Predictions of a model fitted to DFT for known or invented materials:

When As₁₇S₈₃ glass is calculated with ML-r2SCAN+D3 (remark: a learned potential made the glass), the energy of formation is 0.02 eV per atom.

We ran ML-r2SCAN meta-GGA on Ge₀.₇₃Al₀.₂₇OxNy glass (N/(N+O) = 0.4) (remark: a learned potential made the glass) and found that its energy of formation is -1.69 eV per atom.

We ran ML-r2SCAN+D3 on As₆Ga₁₃Ge₁₀Se₂₃Te₄₈ glass (remark: a learned potential made the glass) and found that its energy of formation is -0.11 eV per atom.

When amorphous Ge20Si13Se67 is calculated with ML-r2SCAN+D3 (remark: a learned potential made the glass), the energy of formation is -0.25 eV per atom.

We ran ML-r2SCAN meta-GGA on Si₀.₇₇La₀.₂₃OxNy glass (N/(N+O) = 0.2) (remark: a learned potential made the glass) and found that its energy of formation is -2.68 eV per atom.

We ran ML-r2SCAN meta-GGA on amorphous Sr38Ta36As23Ti3 oxide (remark: a learned potential made the glass) and found that its energy of formation is -2.89 eV per atom.

We ran ML-r2SCAN meta-GGA on Si₀.₈₂Y₀.₁₈OxNy glass (N/(N+O) = 0.19) (remark: a learned potential made the glass) and found that its energy of formation is -2.65 eV per atom.

When Ge₄₆Se₂₆Si₁₁Te₁₇ glass is calculated with ML-r2SCAN+D3 (remark: a learned potential made the glass), the energy of formation is -0.02 eV per atom.

When MgO-SiO₂-Y₂O₃ glass (32.2 mol% SiO₂ and 11.1 mol% Y₂O₃, balance MgO) is calculated with ML-r2SCAN meta-GGA (remark: a learned potential made the glass), the energy of formation is -3.12 eV per atom.

We ran ML-r2SCAN+D3 on As₃₃S₁₇Si₁₇Te₃₃ glass (remark: a learned potential made the glass) and found that its energy of formation is -0.07 eV per atom.

When amorphous Sb86Y14 oxide is calculated with ML-r2SCAN meta-GGA (remark: a learned potential made the glass), the energy of formation is -1.99 eV per atom.

When Y₀.₅₁Sc₀.₄₄Al₀.₀₅OxNy glass (N/(N+O) = 0.27) is calculated with ML-r2SCAN meta-GGA (remark: a learned potential made the glass), the energy of formation is -2.88 eV per atom.

We ran ML-r2SCAN meta-GGA on Ge₀.₆₂Ti₀.₂₁La₀.₁₇OxNy glass (N/(N+O) = 0.28) (remark: a learned potential made the glass) and found that its energy of formation is -2.08 eV per atom.

When As₁₅Ge₁₃Se₅₆Si₁₆ glass is calculated with ML-r2SCAN+D3 (remark: a learned potential made the glass), the energy of formation is -0.21 eV per atom.

We ran ML-r2SCAN meta-GGA on amorphous Se96Ta4 oxide (remark: a learned potential made the glass) and found that its energy of formation is -1.48 eV per atom.

We ran ML-r2SCAN meta-GGA on Y₂O₃-SiO₂-Sc₂O₃-Al₂O₃ glass (37.4 mol% Y₂O₃, 8.4 mol% Sc₂O₃ and 6.9 mol% Al₂O₃, balance SiO₂) (remark: a learned potential made the glass) and found that its energy of formation is -3.47 eV per atom.